Estimates, from a fitted model

For each compound: ML-estimated highest Γ-point phonon frequency [cm⁻¹]; ML-estimated formation enthalpy [eV/atom]; ML-estimated heat conductivity [W/(m K)]
Zr0.08Ti0.92GeO4: 859, -2.62, 3.96
PtGeSe3: 295, -0.40, 4.22
Mo0.65Hf1.35Se4: 268, -1.13, 3.41
Fe0.89Mg1.11SiO4: 968, -2.77, 3.49
RhNbSe4: 306, -0.72, 3.99
Pr2NiMoO6: 681, -2.78, 2.68
Sn4Ta5: 245, -0.14, 6.7
CdCu2B1.4Fe0.6O6: 1220, -1.63, 3.00
BaFe2P4N2.8O11.2: 1397, -2.10, 2.80
MnSrB2O5: 1474, -2.78, 2.77
La2W0.9Mo0.1O6: 902, -3.19, 2.75
CsC3: 2410, 0.11, 4.91
NaAlN4H8: 3460, -0.49, 2.33
AlRbH4: 1845, -0.29, 2.59
AuCsBr4: 256, -0.88, 0.391
NaK2AsSe3: 272, -1.01, 0.69
YC8: 1779, -0.04, 39.8
W2Co3Mo2Cs6Se14: 330, -0.86, 0.93
Ho2Nb3CoSbO8: 721, -2.71, 1.70
lutetium hexaboride (LuB6): 1315, -0.41, 42.4
SbF5 (C2/m): 742, -2.27, 2.58
N2H8KGaF6 (Fm-3m, No. 225): 2429, -1.62, 1.70
CdK2GeS4: 399, -1.04, 1.15
KAgN2: 1487, 0.16, 2.17